{"formula": "Ta3InCdHgTl2O14", "sg": "C2/c", "xc": "ML-PBEsol", "K0 [GPa]": 158}
{"formula": "Cr3Ge in contact with GaN(10-10)", "xc": "ML-r2SCAN with HSE06 band edges", "remark": "this method failed a lab check", "electron barrier height [eV]": 1.0}